These calculated values have been blurred a little, so none is exact

Crystal; Case; Functional; Result
alpha-Al2O3; nearest-neighbor pair of Zr substituting for Al and Ga substituting for Al; approximate HSE06; binding energy with pair and constituents neutral -0.51 eV
polar orthorhombic HfO2; Ti_Hf-H_i complex; approximate HSE06; fixed-charge binding energy (q = +2) 0.28 eV